Estimates for ideal, clean interfaces

TiAl3-type NbGa3(101)/trigonal TiTe2(0001) by ML-predicted r2SCAN+rVV10 => work of separation 0.98 J/m²
rutile-type RuO2(110)/cubic LuMg(110) by ML-predicted r2SCAN+rVV10 => work of separation 5.38 J/m²
monoclinic CoGe(001)/rhombohedral CuInO2(11-20) by ML-predicted r2SCAN+rVV10 (remark: this method failed a lab check: work of separation) => work of separation 1.85 J/m²
tetragonal Ti3Ge(110)/body-centered cubic Nb(100) by ML-predicted r2SCAN+rVV10 => work of separation 3.64 J/m²